At the ML-HSE06 level, Na2B2SbP2O8F5 [P-1] shows a high-frequency dielectric constant ε∞ of 2.32.